Estimates from a network trained on simulations for real and hypothetical materials (not first-principles results)

According to ML-r²SCAN, BaSiP2 (I-42d) has a Tr(κ$_{L}$)/3 of the isotopically pure material at room temperature (BTE, r2SCAN functional) of 2.69 W/mK.

According to ML-r²SCAN+U, Cr$_{2}$WO$_{6}$ (10$\bar{1}$0) (#150) (from the bulk band edges) has an ionization potential (IP) of 6.84 eV.

At the ML-r²SCAN+D3 level, amorphous GeSiTeSe (atomic ratio Ge:Si:Te:Se = 38:12:47:3) (remark: a learned potential made the glass) shows a formation energy of 0.05 eV per atom.

According to ML-r²SCAN, La and Rh on each other's sites in La4Rh3Au (I4122) (charge: 0) has a site-exchange energy for two neighboring atoms of 2.75 eV.

At the ML-r²SCAN+rVV10 level, C14H13CuF6O5As (P-1) shows an elastic shear modulus of 7.0 GPa.

At the ML-HSE06 on a learned potential's paths level, Ag vacancy hopping in orthorhombic silver zinc titanium sulfide Ag2ZnTiS4 (Pmn21) (ion charge: 1, path: the easiest) shows an E$_{m}$ of 0.43 eV.

At the ML-r²SCAN level, NiMoP$_{4}$ (#191) shows a bulk modulus of 161 GPa.

According to ML-r²SCAN, Sr$_{2}$Mn$_{2}$In$_{2}$WS$_{2}$O$_{8}$ (#62) has an estimated E$_{g}$ of 1.27 eV.

According to ML-r²SCAN with HSE06 band edges, ErSb on BAs(001) (remark: this method failed a lab check; 4f levels left out) has a Schottky barrier height for electrons of 1.25 eV.

According to ML-r²SCAN+rVV10 on a learned potential's paths, vacancy-mediated S self-diffusion in La$_{2}$Te$_{2}$S (#166) (ion charge: -2, path: the easiest) has an E$_{m}$ of 1.70 eV.

At the ML-r²SCAN level, the (110) surface of WSn4 (I4/m) shows an electron work function of 4.22 eV.

At the ML-r²SCAN+rVV10 level, amorphous Si42Ga18Se30Sb10 (remark: a learned potential made the glass) shows a formation energy of -0.13 eV per atom.

At the ML-r²SCAN+rVV10 level, In$_{7}$AsP$_{6}$ (#146) shows an elastic shear modulus of 32.9 GPa.

At the ML-r²SCAN level, Tc in Cu at 450 K shows a Gibbs free energy of grain boundary segregation of -0.30 eV.

At the ML-r²SCAN and r²SCAN+rVV10 level, ZrP$_{2}$S$_{7}$ (#70) shows a total (electronic + ionic) dielectric constant of 8.1.

According to ML-r²SCANh, Cs$_{2}$GaAl$_{2}$ (#63) has an estimated E$_{g}$ of 0.31 eV.

At the ML-r²SCAN level, Sr$_{5}$Pd$_{2}$Ga (#140) shows an elastic shear modulus of 14.6 GPa.

At the ML-r²SCAN+U+rVV10 level, AcGaO$_{3}$ (#167) shows a total (electronic + ionic) dielectric constant of 27.7.

According to ML-r²SCAN with HSE06 band edges, the V$_{\mathrm{O}}$ defect in Cr$_{4}$Cs$_{2}$O$_{9}$ (#165) (at the defect's most favorable μ limit) (remark: further charges may be stable) has a formation energy with the Fermi level at midgap of 0.33 eV.

At the ML-r²SCAN level, CaSnTe$_{2}$ (#12) shows a clamped-ion permittivity ε$_{∞}$ computed with the r2SCAN functional of 13.5.

At the ML-r²SCAN, quasi-harmonic to first order level, Cr$_{4}$Si$_{3}$ (#33) shows a mean linear thermal expansion coefficient at room temperature from r2SCAN of 11.8 ppm/K.

At the ML-r²SCAN level, BiIn$_{2}$O$_{3}$F$_{3}$ (#13) shows an electronic contribution to the dielectric constant of 3.79.

At the ML-r²SCAN level, TaRh3 on AlGaSb2(110) shows an interface energy per unit area of 0.41 J/m2.

According to ML-r²SCAN, Ni$_{7}$AlSi$_{2}$ (#139) has a heat of formation of -0.43 eV per atom.

According to ML-r²SCAN+rVV10, Fm-3m Au(100) on C2/c Ta2O5(100) (remark: this method failed a lab check) has an interface separation energy of 0.67 J/m2.

According to ML-r²SCAN+rVV10 with HSE06 band edges, Br on S's site in HfS3 (P21/m) (in the growth that favours it most) (remark: further charges may be stable) has a formation energy with the Fermi level at midgap of 1.24 eV.

At the ML-r²SCAN with HSE06's shift level, amorphous Ge–Ba–O (29.1 at.% Ge, 6.4 at.% Ba and 64.5 at.% O) (remark: a learned potential made the glass; this method failed a lab check) shows an estimated Tauc band gap of 4.44 eV.

At the ML model of a learned potential level, amorphous AsS (atomic ratio As:S = 22:78) shows a ρ of 2.50 g cm⁻³.

According to ML-HSE, Ag$_{8}$Al$_{7}$RhO$_{16}$ (#166) has an estimated E$_{g}$ of 2.63 eV.

According to ML-r²SCAN+rVV10, KPH$_{6}$N$_{4}$O$_{3}$ (#14) (remark: without LO-TO splitting) has a highest Γ-point phonon frequency of 3654 cm-1.

According to ML-r²SCAN, amorphous SnSeS (atomic ratio Sn:Se:S = 50:24:26) (remark: a learned potential made the glass) has a zero-frequency dielectric constant of 28.5.

According to ML-HSE06+SOC, the interface of GaSb with Hg$_{0.0625}$Zn$_{0.8125}$Mg$_{0.125}$Te on InAs(110) (remark: this method failed a lab check) has a conduction band lineup (second layer measured from the first layer) of 0.47 eV.